Machine-learning estimates, not calculations

Task: estimate the surrogate r2SCAN meta-GGA result for the vanadium–vacancy pair moving on the Si sublattice in 3C-CSi (space group F$\bar{4}$3m) (singly negative).
Answer: migration barrier 4.58 eV

Task: estimate the estimated r2SCAN result for Fe_Si + V_Si complex in charge state -1 in Si (diamond-cubic).
Answer: energy barrier for diffusion (excluding formation) 1.35 eV

Q: What does ML-predicted HSE06 give for the 0 state of S interstitial in rutile GeO2?
A: The migration barrier is 0.82 eV.

Task: estimate the estimated r2SCAN result for yttrium migration by the vacancy mechanism in TiO2 (space group P42/mnm) (rutile, on Ti's site, paired with a vacancy of Ti, charge -5).
Answer: migration enthalpy 2.01 eV

Q: What does ML-r2SCAN give for diffusing F interstitials in charge state +1 in Al2O3 (θ-phase)?
A: The migration energy is 1.38 eV.

Q: What does estimated r2SCAN give for the -5 state of Y_Hf–V_Hf pair in monoclinic HfO2?
A: The migration enthalpy is 2.73 eV.

Task: estimate the ML-r2SCAN result for Pd_Si–V_Si pair in NiSi2 (space group Fm-3m) (fluorite-type).
Answer: activation energy for migration 1.69 eV

Q: What does ML-r2SCAN give for the Co interstitial in the +2 charge state in rock-salt MgO?
A: The hopping barrier for long-range diffusion is 0.58 eV.

Task: estimate the ML-r2SCAN result for Cu_int carrying total charge +2 in Y2O3 (space group Ia-3) (bixbyite).
Answer: migration enthalpy 1.29 eV

Q: What does ML-estimated r2SCAN give for Ga atom at an interstitial site with charge +3 in zinc-blende ZnTe?
A: The migration barrier is 1.06 eV.

Task: estimate the estimated r2SCAN result for Nb migration by the interstitial mechanism in Ga2O3 (space group C2/m) (β-phase, charge +3).
Answer: energy barrier for diffusion (excluding formation) 1.14 eV

Task: estimate the ML-r2SCAN result for mobile interstitial C carrying total charge +2 in garnet Y3Al5O12.
Answer: diffusion barrier 1.28 eV